Estimates, from a fitted model

Table. ML-estimated band gap energy [eV].
aluminum gallium sulfide Al0.22Ga1.78S3 (C2/m): 3.15
barium terbium sulfide BaTb2S4: 2.77
potassium tantalum niobium sulfide K6Ta2.4Nb1.6S22: 1.94
Sr2SiMn1.9Hg0.1Se2: 1.14
SbPCF11: 6.58
CsPbBr0.67Cl2.33: 2.80
Ag3LiP2Se7 (C2221): 2.11
In2Se2.6S0.4: 1.64
NiO0.93F0.07: 3.83
Sr3N0.8648Ag0.0552S0.06Sb: 1.16
Ba0.02Sr0.98SeO4: 4.81
ErSbBiO4Cl: 2.33
cesium rubidium silver telluride Cs0.9Rb0.1Ag5Te3 (P42/mnm): 0.65
gallium copper iridium oxide Ga2Cu8IrO14: 1.03
EuBi2S4Cl: 1.07
Na2CdGeS4: 2.93
Sn2WO6 (P42/mnm): 2.21
Ba0.94Tl4Zn0.06Se3: 1.15
Zn4N6O19: 4.45
InP0.9Sb0.1: 1.12
KLiGd2W4O16: 4.50
lanthanum aluminum molybdenum oxide LaAlMoO6: 3.60
FeBr0.6Cl1.4: 3.59
I4LiO12Tm: 4.31
Cs2ZnGe2.96P0.04Se8: 2.25
calcium zirconium sulfide Ca2ZrS4: 2.43
Pb0.94Sr0.06Se: 0.31
GeS0.4Se0.6 (Pnma): 1.33
CIrNa4O6: 1.30
lithium gallium tin selenide Li2Ga2SnSe6: 2.27
Ga3CuAs2Se2: 1.22
As0.25Ru0.75I3: 1.02